# Predictions of a model fitted to DFT for real and hypothetical materials (not first-principles results)

## MgSnB$_{6}$Te$_{2}$S$_{7}$ [C2/c]
ML-r2SCAN results
e⁻ polaron eff. mass: 0.7 m0

## Sc$_{3}$Ti$_{8}$SN$_{2}$O$_{13}$ [P3m1]
ML-r2SCAN results
hyperbolic bandwidth: 0.16 eV

## Rb$_{2}$H$_{2}$Se [I4/mmm]
ML-HSE06 results
predicted band-gap energy (incl. SOC): 3.8 eV

## Ba$_{3}$InRhO$_{6}$ [R$\bar{3}$c], at 300 K
ML-r2SCAN results
κ$_{lat}$ (c axis): 8 W m-1 K-1

## Ca$_{2}$ZrNbN$_{4}$ [P2/m]
ML-r2SCAN results
F$_{vib}$ including zero-point energy at 200 K: 54 meV/atom

## Sr$_{4}$Cu$_{2}$WMoO$_{12}$ [P4/m]
ML-r2SCAN results
shear wave velocity: 3.1 km s⁻¹

## Ta$_{2}$Ag [Fmmm]
ML-r2SCAN results
ε$_{2}$ at 3 eV excluding the intraband (Drude) term: 15

## hexagonal WS$_{2}$(0001) deposited on monoclinic Bi$_{2}$Se$_{3}$O$_{10}$(100)
ML-r²SCAN+rVV10 with HSE06 band edges results
conduction band step from Bi$_{2}$Se$_{3}$O$_{10}$ to WS$_{2}$: 0.2 eV

## LaCuBiP [Imm2]
ML-r2SCAN results
mass per unit volume: 7.8 g/cm^3

## MgRhAl$_{4}$ [Cmcm]
ML-r2SCAN results
maximum Drude plasma frequency: 6.4 eV

## Y3MnInS7 [P6_3, No. 173]
ML-r2SCAN results
vibrational zero-point energy: 35 meV/atom

## BaSrAl$_{4}$O$_{8}$ [Imm2], at 300 K
ML-r2SCAN results
median phonon group velocity (heat-carrying modes): 2.9 km s⁻¹